Estimates, from a fitted model

# ML-estimated band-gap energy [eV]; ML-estimated electronic dielectric constant; ML-estimated Debye temperature θ_D [kelvin]; ML-estimated mean atomic volume [Å³]; ML-estimated bulk modulus [gigapascals]
RbMgScTe₃ = 1.69, 6.0, 174, 33.1, 23
La₆Ni₂P₂Se₉ = 0.55, 10, 252, 24.5, 72
Ba₃HgTe₄ = 1.75, 7.2, 151, 38.2, 33
In₀.₂₄Ga₀.₇₆As = 1.10, 11, 309, 23.8, 69
C₈H₅MoS₅ (P2₁) = 1.76, 4.7, 235, 14.68, 12
S₀.₉₂O₀.₀₈ (I4/mmm) = 2.66, 4.5, 186, 25.1, 9
Eu₅In₄Te₄S₇ = 1.52, 6.7, 188, 28.3, 40
Y₀.₉₂Ho₀.₀₈MnO₃ = 1.32, 5.2, 509, 12.01, 170
Zn₀.₆Mn₀.₄Ga₂Se₄ = 2.42, 6.5, 244, 24.3, 47
LiB₁₅ = 1.11, 8, 1264, 7.47, 190
Er₂CuS₄ = 1.58, 6.7, 261, 21.4, 80
tetrachlorostannane = 4.64, 2.9, 135, 31.7, 8
Tl₂CrGaTe₄ = 0.58, 12, 138, 30.2, 23
Sr0.3Ba1.7ScSbO6 = 4.14, 4.0, 520, 13.81, 160
BaCaNiWO₆ = 3.03, 4.4, 428, 12.37, 140
copper diiodide = 1.48, 6.9, 134, 32.1, 18